Estimated by a model fitted to DFT

{"formula": "beta-Si3N4", "case": "complex formed by Li at an interstitial site and Li at an interstitial site (Li_i–Li_i)", "xc": "ML-predicted HSE", "binding energy (Fermi level at the valence band maximum, energy released on pairing) [eV]": -0.52}
{"formula": "monoclinic HfO2", "sg": "P21/c", "case": "Sr on Hf's site next to Te on O's site", "xc": "estimated HSE", "remark": "shallow levels aren't counted", "transition level ε(2+/0) measured from the VBM [eV]": 1.88}